| Formula | Method | Remark | ΦBn [eV] |
|---|---|---|---|
| RhTe2/AlGaN2 (0001) interface | ML-r²SCAN with HSE06 band edges | this method failed a lab check | 1.23 |
| In/H-terminated diamond (111) interface | ML-r²SCAN with HSE06 band edges | this method failed a lab check | 4.84 |
| RuZn3/Ga2AsP (110) interface | ML-r²SCAN with HSE06 band edges | this method failed a lab check | 1.07 |
| TaRu/α-Ga2O3 (0001) interface | ML-r²SCAN with HSE06 band edges | this method failed a lab check | 0.43 |
| Ni3Sb on diamond(111) | ML-r²SCAN with HSE06 band edges | this method failed a lab check | 4.19 |
| YRh5/6H-SiC (000-1) interface | ML-r²SCAN with HSE06 band edges | this method failed a lab check | 0.92 |
| MgPd/4H-SiC (0001) interface | ML-r²SCAN with HSE06 band edges | this method failed a lab check | 1.48 |
| Fe3Sn/SiGe (110) interface | ML-r²SCAN with HSE06 band edges | this method failed a lab check | 0.63 |